Estimated by a model fitted to DFT

Fm-3m TaN(100) on P42/mnm RuO2(101) / ML-predicted r2SCAN+rVV10 / interfacial work of separation 3.58 J/m2
α-Ti3SiC2 (0001)/cubic ZrMo2 (110) stack / ML-predicted r2SCAN+rVV10 / interfacial work of separation 5.13 J/m2
I4/mmm NbGa3(001) on P63/mmc Mg(10-10) / ML-predicted r2SCAN+rVV10 / interfacial work of separation 2.1 J/m2
hexagonal TaSi2 (10-10)/hexagonal Mg (0001) stack / ML-predicted r2SCAN+rVV10 / interfacial work of separation 1.97 J/m2
orthorhombic W2C (010)/antifluorite K2S (111) stack / ML-predicted r2SCAN+rVV10 (remark: this method failed a lab check: work of separation) / interfacial work of separation 1.14 J/m2
orthorhombic FeAl6 (001)/trigonal Li2CeP2 (0001) stack / ML-predicted r2SCAN+rVV10 (remark: this method failed a lab check: work of separation) / interfacial work of separation 1.16 J/m2
monoclinic ZnSiO3 (100)/tetragonal RbAlF4 (100) stack / ML-predicted r2SCAN+rVV10 / interfacial work of separation 0.75 J/m2
orthorhombic ScSi (001)/cubic BeSe (100) stack / ML-predicted r2SCAN+rVV10 (remark: this method failed a lab check: work of separation) / interfacial work of separation 1.39 J/m2